Estimated by a model fitted to DFT

orthorhombic Bi2SiO5(100) deposited on tetragonal MgAs4(101) | ML-estimated r2SCAN+rVV10 | ideal work of separation (W_sep): 1.12 J/m2
hexagonal ZrB2(0001) deposited on rhombohedral AgInO2(11-20) | ML-estimated r2SCAN+rVV10 (remark: this method failed a lab check: work of separation) | ideal work of separation (W_sep): 4.09 J/m2
cubic NbRh3(111) deposited on cubic AcH2(111) | ML-estimated r2SCAN+rVV10 | ideal work of separation (W_sep): 2.73 J/m2
orthorhombic TiGe2(111) deposited on cubic Th(110) | ML-estimated r2SCAN+rVV10 | ideal work of separation (W_sep): 2.97 J/m2
cubic PdCu3(100) deposited on tetragonal LaOF(001) | ML-estimated r2SCAN+rVV10 (remark: this method failed a lab check: work of separation) | ideal work of separation (W_sep): 0.79 J/m2
Ta(110)/rock salt-structured LiF(110) | ML-estimated r2SCAN+rVV10 (remark: this method failed a lab check: a work of adhesion's change between two substrates) | separation work: 0.76 J/m2
tetragonal AgInTe2(001) deposited on cubic CaSe(100) | ML-estimated r2SCAN+rVV10 | ideal work of separation (W_sep): 0.25 J/m2
cubic ScPt3(100) deposited on orthorhombic Sr3P4(100) | ML-estimated r2SCAN+rVV10 (remark: this method failed a lab check: work of separation) | ideal work of separation (W_sep): 3.43 J/m2
I41/amd YVO4(100) on R-3m RbHoSe2(0001) | ML-estimated r2SCAN+rVV10 | ideal work of separation (W_sep): 0.3 J/m2
cubic Pd(110) deposited on cubic FeCo(110) | ML-estimated r2SCAN+rVV10 | ideal work of separation (W_sep): 4.06 J/m2
cubic ZrIr3(100) deposited on cubic K(111) | ML-estimated r2SCAN+rVV10 | ideal work of separation (W_sep): 1.6 J/m2
tetragonal Cu2CdSiTe4(110) deposited on cubic GaSb(110) | ML-estimated r2SCAN+rVV10 | ideal work of separation (W_sep): 0.67 J/m2
Ca(111) on ZnO(10−10) (wurtzite structure) | ML-estimated r2SCAN+rVV10 (remark: this method failed a lab check: a work of adhesion's change between two substrates) | separation work: 1.77 J/m2
hexagonal Ti3AlC2(0001) deposited on orthorhombic BaCu2S2(100) | ML-estimated r2SCAN+rVV10 (remark: this method failed a lab check: work of separation) | ideal work of separation (W_sep): 3.58 J/m2
cubic TmAu(100) deposited on trigonal HfS2(0001) | ML-estimated r2SCAN+rVV10 (remark: this method failed a lab check: work of separation) | ideal work of separation (W_sep): 1.81 J/m2
tetragonal Hf2Si(001) deposited on tetragonal MgSb2O6(100) | ML-estimated r2SCAN+rVV10 (remark: this method failed a lab check: work of separation) | ideal work of separation (W_sep): 5.04 J/m2
tetragonal Sn(100) deposited on monoclinic As2Se3(010) | ML-estimated r2SCAN+rVV10 (remark: this method failed a lab check: work of separation) | ideal work of separation (W_sep): 0.41 J/m2
trigonal CaCd2P2(10-11) deposited on rhombohedral Y6WO12(11-20) | ML-estimated r2SCAN+rVV10 | ideal work of separation (W_sep): 0.91 J/m2
cubic Yb(111) deposited on orthorhombic KNbO3(010) | ML-estimated r2SCAN+rVV10 (remark: this method failed a lab check: work of separation) | ideal work of separation (W_sep): 1.67 J/m2
rhombohedral Sb(0001) deposited on orthorhombic Ga(111) | ML-estimated r2SCAN+rVV10 | ideal work of separation (W_sep): 0.71 J/m2
P-6m2 TaN(10-11) on Cmc21 Rb2S3(010) | ML-estimated r2SCAN+rVV10 (remark: this method failed a lab check: work of separation) | ideal work of separation (W_sep): 3.22 J/m2
hexagonal ScB2(11-20) deposited on cubic ScPt3(100) | ML-estimated r2SCAN+rVV10 | ideal work of separation (W_sep): 4.4 J/m2
cubic ZrRu(110) deposited on cubic ThRh3(110) | ML-estimated r2SCAN+rVV10 | ideal work of separation (W_sep): 4.43 J/m2
P6/mmm MgB2(0001) on F-43m BeTe(111)B | ML-estimated r2SCAN+rVV10 (remark: this method failed a lab check: work of separation) | ideal work of separation (W_sep): 1.49 J/m2